Approximate values from a learned model (not calculations)

ML-r2SCAN meta-GGA predicts that GaAs (100) covered by MoN has an interfacial energy γ of -2.16 J m⁻².
ML-r2SCAN meta-GGA predicts that a (301)-oriented tetragonal YHg8 surface in I4/mmm has an electron work function of 3.94 eV.
ML-r2SCAN meta-GGA predicts that a (100)-oriented monoclinic V2Se surface in C2/m has an electron work function of 4.08 eV.
ML-r2SCAN+rVV10 with HSE06 band edges gives the 1L MoSSe (Se side down)/TiS2 interface (remark: this method failed a lab check) an n-type SBH of 1.81 eV.
ML-r2SCAN+rVV10 predicts that the P63/mmc Ti2AlN (0001)/I4/mmm Sb2O2Te (101) interface, coincidence cell 2 (remark: this method failed a lab check) has a separation work of 3.51 J m⁻².
ML-r2SCAN+rVV10 with HSE06 band edges predicts that a film of P-3m1 Sb2Te (0001) on I-42d AgGaS2 (110) (remark: this method failed a lab check) has an n-type SBH of 0.94 eV.
ML-r2SCAN+rVV10 predicts that rhombohedral Li9RhSi6O18 in R3c has a bulk elastic modulus of 102 GPa.
an ML model of a dielectric-dependent hybrid + spin-orbit coupling predicts that the interface of BaSnO3 with LaAlO3 (substrate: LaScO3(001)) (remark: this method failed a lab check) has a band offset VBM(BaSnO3) − VBM(LaAlO3) of -0.71 eV.
ML-r2SCAN meta-GGA gives hexagonal Sc4PdInAl2 in P-62m a formation energy per atom of -0.58 eV atom⁻¹.
ML-r2SCAN+rVV10 with HSE06 band edges gives the 1L TiS3/IrTe2 interface (remark: this method failed a lab check) an n-type SBH of 0.50 eV.
ML-HSEsol gives orthorhombic CuAsSe2 in Pnma a predicted energy gap of 0.90 eV.
ML-r2SCAN with HSE06's shift gives a-Si0.85B0.15O1.624N0.201 (remark: a learned potential made the glass; this method failed a lab check) a predicted Tauc bandgap E_g of 6.43 eV.